| Crystal | Symmetry | Theory | Remark | Predicted VBM–CBM gap [eV] |
|---|---|---|---|---|
| C16H16O14U | P-1, triclinic | an ML model of an optimally tuned hybrid with spin-orbit coupling | - | 5.18 |
| LuAl3Ga6Sn6O22 | I4mm, tetragonal | ML-hybrid DFT (HSE06) | - | 2.82 |
| TlCaCrF6 | P-31c, trigonal | ML-hybrid DFT (HSE06) | - | 5.38 |
| MgCdSb4ZrN8 | Cm, monoclinic | ML-hybrid DFT (HSE06) | - | 1.63 |
| Ba5BiCuTi5O18 | P3, trigonal | ML-hybrid DFT (HSE06) | - | 2.06 |
| Mg2Mn(PO4)2 | P21/c | ML-hybrid DFT (HSE06) | - | 5.31 |
| La5HoAl9Fe4 | P-1, triclinic | ML-hybrid DFT (HSE06) | 4f levels left out | 0.00 |
| Bi15FeTa16O64 | I-4m2, tetragonal | ML-hybrid DFT (HSE06) | - | 3.50 |